Formula; Space group; Method; Imaginary part of the interband dielectric function at 0.75 eV
Zn11Na; I41/amd, No. 141; ML-DFT (r2SCAN); 59
ZnSc5Th6Hf15; R-3, No. 148; ML-DFT (r2SCAN); 64
Cu3Sc2Si; R-3m, No. 166; ML-DFT (r2SCAN); 44.4
AuF; Pnma, No. 62; ML-r2SCAN+rVV10; 2.47
In3CuGe2Se8; R3m, No. 160; ML-r2SCAN+rVV10; 2.46
CaAg5Ga7; Imm2; ML-DFT (r2SCAN); 88
Rh12CaSi6; P3, No. 143; ML-DFT (r2SCAN); 53
RhLi4H5; I4/mmm, No. 139; ML-DFT (r2SCAN); 10.4
V4Ni6Ge3Ir2C; Cmc21, No. 36; ML-DFT (r2SCAN); 47.2
Y3SbTe2; P-3m1; ML-DFT (r2SCAN); 2.61
NiCu6; I4/mmm, No. 139; ML-DFT (r2SCAN); 30.3
Ga2Ni3Sr3; Cmcm, No. 63; ML-DFT (r2SCAN); 42.1